Learned estimates of DFT results for possibly hypothetical materials

Formula  Functional  Remark  Work of separation [J/m²]
CuPd(110) on NaF(110) (rock salt type)  ML-r2SCAN+rVV10  this method failed a lab check  0.64
Cr(110) on Si$_{3}$N$_{4}$(0001) (β-silicon nitride structure)  ML-r2SCAN+rVV10  this method failed a lab check  3.03